Crystal, Symmetry, Case, Theory, "Tr(κL)/3 of the isotopically pure material at 300 K (BTE, r2SCAN functional) [W/(m·K)]"
BeCdS2, I-42d, temperature: 300, ML-r²SCAN+rVV10, 9.5
BaAuSbTe3, P-43m, temperature: 300, ML-DFT (r2SCAN), 0.33